Sr4AlNbO8 (P2_1/c), substitutional zirconium on the niobium site (Zr_Nb), at the defect's most favorable μ limit
functional: ML-r2SCAN with HSE06 band edges
remark: further charges may be stable
defect formation energy at mid-gap: -0.85 eV

InTa7O19 (P-6c2), silicon in an interstitial position (Si_i)
functional: an ML model of the study of a defect (r2SCAN, against HSE06's band edges)
remark: further charges may be stable
defect formation energy E_f (EF at midgap, most favorable chemical potentials): -2.54 eV

CdMg2S3 (P-3m1), native sulfur interstitial (S_i), at the defect's most favorable μ limit
functional: ML-r2SCAN with HSE06 band edges
remark: further charges may be stable
defect formation energy at mid-gap: 2.02 eV

CdIn4P4Te (R3m), P vacancy, in the growth that favours it most
functional: ML-r2SCAN+rVV10 with HSE06 band edges
remark: further charges may be stable
defect formation energy at mid-gap: 1.82 eV

GaAl3Sb4 (P-43m), hydrogen in an interstitial position (H_i), at the defect's most favorable μ limit
functional: ML-r2SCAN+rVV10 with HSE06 band edges
remark: further charges may be stable
defect formation energy at mid-gap: 1.85 eV

Sr2Si5N8 (Pna2_1), substitutional gallium on the silicon site (Ga_Si)
functional: an ML model of the study of a defect (r2SCAN, against HSE06's band edges)
remark: further charges may be stable
defect formation energy E_f (EF at midgap, most favorable chemical potentials): 0.64 eV

Cu6Zn3Sn3Se4S8 (Cm), substitutional nitrogen on the selenium site (N_Se), at the defect's most favorable μ limit
functional: ML-r2SCAN with HSE06 band edges
remark: further charges may be stable
defect formation energy at mid-gap: 2.77 eV

Ra2Hf7O16 (R-3), radium vacancy (V_Ra), at the defect's most favorable μ limit
functional: ML-r2SCAN with HSE06 band edges
remark: further charges may be stable
defect formation energy at mid-gap: -0.11 eV

Zn3Sb2As4 (P43212), Sb on Zn's site, in the growth that favours it most
functional: ML-r2SCAN with HSE06 band edges
remark: further charges may be stable
defect formation energy at mid-gap: 1.53 eV

Au2P2S6 (R-3m), sulfur on the phosphorus site (S_P), at the defect's most favorable μ limit
functional: ML-r2SCAN+rVV10 with HSE06 band edges
remark: further charges may be stable
defect formation energy at mid-gap: 1.72 eV

Hf3SiO8 (I-42m), substitutional aluminum on the hafnium site (Al_Hf), at the defect's most favorable μ limit
functional: ML-r2SCAN with HSE06 band edges
remark: further charges may be stable
defect formation energy at mid-gap: -0.11 eV

MgHgZn2S4 (I-42m), substitutional cadmium on the zinc site (Cd_Zn), at the defect's most favorable μ limit
functional: ML-r2SCAN with HSE06 band edges
remark: further charges may be stable
defect formation energy at mid-gap: 0.03 eV

diyttrium tricarbonate (I2_13), hydrogen in an interstitial position (H_i), at the defect's most favorable μ limit
functional: ML-r2SCAN with HSE06 band edges
remark: further charges may be stable
defect formation energy at mid-gap: 1.61 eV

Al2In2Sb3P (P-43m), P vacancy, in the growth that favours it most
functional: ML-r2SCAN+rVV10 with HSE06 band edges
remark: further charges may be stable
defect formation energy at mid-gap: 2.19 eV

Ba4In2Te2Se5 (P4/mbm), substitutional tin on the indium site (Sn_In)
functional: an ML model of the study of a defect (r2SCAN+rVV10, against HSE06's band edges, with one trapped carrier's self-interaction removed)
remark: further charges may be stable
defect formation energy E_f (EF at midgap, most favorable chemical potentials): 0.47 eV

AgMgNiSiTe4 (I-4), Bi on Ni's site, in the growth that favours it most
functional: ML-r2SCAN+rVV10 with HSE06 band edges
remark: further charges may be stable
defect formation energy at mid-gap: 1.44 eV